Surrogate-model predictions (not calculations).

compound & symmetry & theory & result \\
\hline
amorphous Si16Ge6Sb78 & - & an ML model of a learned potential & ρ_mass 5.32 g/cm3 \\
Au7BiMnTi & Amm2 & ML-r²SCAN & bulk modulus K 120 GPa \\
Al2Mn2Ni2YZn & R-3m & ML-r²SCAN & shear modulus 59 GPa \\
PSc4Te3 & P63/mmc & ML-r²SCAN+rVV10 & bulk modulus K 77 GPa \\